Estimates for ideal, clean interfaces

At the ML-r2SCAN+rVV10 level, Hf₅Ge₃(101̄0) (P6₃/mcm) on an AlAs(100) (F4̄3m) substrate (remark: this method failed a lab check: work of separation) shows a work of separation W_sep of 2.72 J m-2. According to ML-r2SCAN+rVV10, TaNi₃(010) (Pmmn) on a Cs₂HgO₂(101) (I4/mmm) substrate (remark: this method failed a lab check: work of separation) has a work of separation W_sep of 1.27 J m-2. According to ML-r2SCAN+rVV10, Y₂BiO₂(001) (I4/mmm) on a Pd(100) (Fm3̄m) substrate has a work of separation W_sep of 3.57 J m-2. According to ML-r2SCAN+rVV10, BeO(101̄0) (P6₃mc) on a Ga₄GeO₈(201̄) (C2/m) substrate has a work of separation W_sep of 0.68 J m-2. At the ML-r2SCAN+rVV10 level, Ti₄O₅(001) (I4/m) on a Nb₄N₅(001) (I4/m) substrate shows a work of separation W_sep of 3.8 J m-2. According to ML-r2SCAN+rVV10, Nb₂Se(001) (C2/m) on an Ag₂BaGeS₄(001) (I4̄2m) substrate (remark: this method failed a lab check: work of separation) has a work of separation W_sep of 0.65 J m-2. According to ML-r2SCAN+rVV10, Pnma SrNbO3(101) on Fd-3m Fe3O4(100) has a work of separation W_sep of 2.89 J m-2. According to ML-r2SCAN+rVV10, MgF₂(101) (P4₂/mnm) on a SiO₂(101̄1) (P3₂21) substrate has a work of separation W_sep of 1.8 J m-2. According to ML-r2SCAN+rVV10, Mo(110) on VSi2(0001) (C40 structure) (remark: this method has passed no lab check, and failed one on pairs that react) has a work of separation W_sep of 5 J m-2. At the ML-r2SCAN+rVV10 level, Ti₅Si₃(101̄0) (P6₃/mcm) on a LuIr₂(100) (Fd3̄m) substrate shows a work of separation W_sep of 4.47 J m-2. According to ML-r2SCAN+rVV10, Nb₃B₄(001) (Immm) on an AgYTe₂(100) (P4̄2₁m) substrate (remark: this method failed a lab check: work of separation) has a work of separation W_sep of 1.92 J m-2. According to ML-r2SCAN+rVV10, LaGa₂(0001) (P6/mmm) on a Si(111) (Fd3̄m) substrate (remark: this method failed a lab check: work of separation) has a work of separation W_sep of 2.8 J m-2. At the ML-r2SCAN+rVV10 level, Im-3m Na(100) on I4/mmm K2MgH4(001) (remark: this method failed a lab check: work of separation) shows a work of separation W_sep of 0.27 J m-2. According to ML-r2SCAN+rVV10, Cmcm BaCu4S3(010) on Fm-3m Li2S(111) has a work of separation W_sep of 0.53 J m-2. At the ML-r2SCAN+rVV10 level, I4/mmm NbPd3(001) on Fm-3m TbTe(100) shows a work of separation W_sep of 2.29 J m-2. At the ML-r2SCAN+rVV10 level, Pm-3m HoRh(111) on Fm-3m CaO(100) (remark: this method failed a lab check: work of separation) shows a work of separation W_sep of 1.21 J m-2.